Machine-learning estimates, not calculations

| formula | method | remark | work of separation [J/m²] |
|---|---|---|---|
| hexagonal ZrB2 (0001)/cubic YbIn (111) junction | surrogate r2SCAN+rVV10 | - | 3.6 |
| hexagonal NbGe2 (0001)/hexagonal SrCuAs (10-10) junction | surrogate r2SCAN+rVV10 | this method failed a lab check: work of separation | 1.71 |
| interface between Pd (001) and Ti2N (110) | surrogate r2SCAN+rVV10 | this method has passed no lab check, and failed one on pairs that react | 4.49 |
| orthorhombic Ca2SiO4 (100)/cubic MgO (100) junction | surrogate r2SCAN+rVV10 | - | 0.69 |